Surrogate-model predictions

hexagonal Si$_3$N$_4$ (10$\bar{1}$0) with a tetragonal FePd (001) overlayer | ML-predicted r²SCAN+rVV10 (remark: this method failed a lab check: work of separation) | work of separation 3.8 J/m²
tetragonal BaS$_3$ (001) with a tetragonal TaO$_2$ (110) overlayer | ML-predicted r²SCAN+rVV10 (remark: this method failed a lab check: work of separation) | work of separation 1.81 J/m²
P63/mmc Ti(10-11) on P6/mmm LaCu2(10-11) | ML-predicted r²SCAN+rVV10 | work of separation 2.91 J/m²
rhombohedral Ba$_2$NF (10$\bar{1}$4) with a B2 YAg (110) overlayer | ML-predicted r²SCAN+rVV10 (remark: this method failed a lab check: work of separation) | work of separation 1.17 J/m²
hexagonal MgTe (10$\bar{1}$0) with a fcc Rh (100) overlayer | ML-predicted r²SCAN+rVV10 (remark: this method failed a lab check: work of separation) | work of separation 1.91 J/m²
CuPd (110)/MgB-terminated MgB$_2$ (10$\bar{1}$4) interface | ML-predicted r²SCAN+rVV10 (remark: this method has passed no lab check, and failed one on pairs that react) | work of separation 3.18 J/m²
tetragonal Ca$_4$Sb$_2$O (001) with a tetragonal Ta$_4$N$_5$ (100) overlayer | ML-predicted r²SCAN+rVV10 (remark: this method failed a lab check: work of separation) | work of separation 1.1 J/m²
Pnma TiSi(110) on Fm-3m LiCl(100) | ML-predicted r²SCAN+rVV10 (remark: this method failed a lab check: work of separation) | work of separation 0.39 J/m²
orthorhombic V$_2$C (110) with a tetragonal Fe$_2$B (211) overlayer | ML-predicted r²SCAN+rVV10 | work of separation 4.58 J/m²
tetragonal CaHI (001) with a tetragonal Pd$_4$Se (110) overlayer | ML-predicted r²SCAN+rVV10 (remark: this method failed a lab check: work of separation) | work of separation 0.71 J/m²
P21/c Pd7Se2(001) on P-4m2 InGaAs2(112) [zincblende (110)] | ML-predicted r²SCAN+rVV10 (remark: this method failed a lab check: work of separation) | work of separation 2.01 J/m²
orthorhombic CrB (111) with a cubic Laves phase YNi$_2$ (100) overlayer | ML-predicted r²SCAN+rVV10 | work of separation 3.84 J/m²
Fm-3m ScS(100) on Fm-3m Pt(110) | ML-predicted r²SCAN+rVV10 | work of separation 3.27 J/m²
α-Al (100) with a tetragonal CuAu (101) overlayer | ML-predicted r²SCAN+rVV10 | work of separation 2.75 J/m²
cubic MgAg (111) with a monoclinic Ni$_3$Sn$_4$ (001) overlayer | ML-predicted r²SCAN+rVV10 | work of separation 1.79 J/m²
Cu (001)/ZrSi (210) interface | ML-predicted r²SCAN+rVV10 (remark: this method has passed no lab check, and failed one on pairs that react) | work of separation 3.04 J/m²
cubic LaSb (100) with a cubic LaMg (100) overlayer | ML-predicted r²SCAN+rVV10 | work of separation 1.25 J/m²
δ-ZnCl$_2$ (010) with a fcc Cu (110) overlayer | ML-predicted r²SCAN+rVV10 (remark: this method failed a lab check: work of separation) | work of separation 1.05 J/m²
trigonal Ge$_2$As$_2$Te$_5$ (0001) with a hexagonal Cd (0001) overlayer | ML-predicted r²SCAN+rVV10 (remark: this method failed a lab check: work of separation) | work of separation 0.51 J/m²
bcc Nb (111) with an orthorhombic VB (001) overlayer | ML-predicted r²SCAN+rVV10 | work of separation 5.28 J/m²
AgMg (110)/ZrSiO$_4$ (100) interface | ML-predicted r²SCAN+rVV10 (remark: this method failed a lab check: a work of adhesion's change between two substrates) | work of separation 0.86 J/m²
P-3m1 BaMg2P2(0001) on P-3m1 BaMg2Sb2(0001) | ML-predicted r²SCAN+rVV10 | work of separation 0.86 J/m²
cubic RuAl (110) with a hexagonal AuSn (10$\bar{1}$1) overlayer | ML-predicted r²SCAN+rVV10 | work of separation 2.82 J/m²
cubic ScSb (100) with a hexagonal MgB$_2$ (10$\bar{1}$1) overlayer | ML-predicted r²SCAN+rVV10 | work of separation 1.49 J/m²
Be(0001) on TiB(210) (FeB structure) | ML-predicted r²SCAN+rVV10 (remark: this method has passed no lab check, and failed one on pairs that react) | work of separation 3.58 J/m²
P63/mmc Cd(10-11) on I41/amd Sn(110) | ML-predicted r²SCAN+rVV10 | work of separation 1.23 J/m²
tetragonal BaMoO$_4$ (001) with a cubic CeO$_2$ (110) overlayer | ML-predicted r²SCAN+rVV10 | work of separation 0.76 J/m²
perovskite LaLuO$_3$ (001) with a cubic Mo$_3$Ga (110) overlayer | ML-predicted r²SCAN+rVV10 (remark: this method failed a lab check: work of separation) | work of separation 2.08 J/m²
orthorhombic Y$_3$Ge$_5$ (011) with a cubic Fe (100) overlayer | ML-predicted r²SCAN+rVV10 | work of separation 3.4 J/m²
P-3m1 Sb2Te(0001) on P42/mnm RuO2(110) | ML-predicted r²SCAN+rVV10 | work of separation 0.95 J/m²
tetragonal CuGaSe$_2$ (101) with a tetragonal NbPd$_3$ (001) overlayer | ML-predicted r²SCAN+rVV10 (remark: this method failed a lab check: work of separation) | work of separation 2.19 J/m²
Pm-3m MgAu(111) on P212121 BaSiO3(001) | ML-predicted r²SCAN+rVV10 (remark: this method failed a lab check: work of separation) | work of separation 0.81 J/m²